Machine-learning estimates, not calculations

According to estimated r²SCAN+rVV10, P63/mmc Ru(10-11) on P42/mnm MgSb2O6(100) (remark: this method failed a lab check: work of separation) has an interfacial work of separation of 2.4 J m⁻².

At the estimated r²SCAN+rVV10 level, Ag(110) on top of AlF3(10-14) (remark: this method failed a lab check: work of separation) shows an interfacial work of separation of 0.38 J m⁻².

According to estimated r²SCAN+rVV10, CuAl2(101) on top of HgIn(10-14) has an interfacial work of separation of 1.58 J m⁻².

According to estimated r²SCAN+rVV10, TaNi3(100) on top of TaO2(100) has an interfacial work of separation of 2.59 J m⁻².

At the estimated r²SCAN+rVV10 level, WSi2(110) on top of RuB2(110) shows an interfacial work of separation of 3.63 J m⁻².

At the estimated r²SCAN+rVV10 level, Cr3C2(100) on top of AgAlS2(101) (remark: this method failed a lab check: work of separation) shows an interfacial work of separation of 2.25 J m⁻².

At the estimated r²SCAN+rVV10 level, P4/mmm BaNb4O6(001) on Fm-3m VN(100) shows an interfacial work of separation of 2.05 J m⁻².

According to estimated r²SCAN+rVV10, Nb2GaC(0001) on top of CuAu3(111) has an interfacial work of separation of 3.8 J m⁻².

At the estimated r²SCAN+rVV10 level, Im-3m Nb(100) on Pnma NiSi(001) shows an interfacial work of separation of 4.68 J m⁻².

At the estimated r²SCAN+rVV10 level, CoPt(001) on top of YAg(110) shows an interfacial work of separation of 3.76 J m⁻².

At the estimated r²SCAN+rVV10 level, SrHg(100) on top of SrBi2Ta2O9(100) (remark: this method failed a lab check: work of separation) shows an interfacial work of separation of 2.41 J m⁻².

According to estimated r²SCAN+rVV10, Pd2B(110) on top of BaS3(100) (remark: this method failed a lab check: work of separation) has an interfacial work of separation of 1.6 J m⁻².